{"compound": "Bi2Cu2LaO2S", "space_group": "P4mm", "method": "ML-HSE06 hybrid DFT", "predicted VBM–CBM gap [eV]": 0.0}
{"compound": "As2CaGe2 (112) surface", "space_group": "P42mc", "method": "ML-r2SCAN meta-GGA", "workfunction [eV]": 4.3}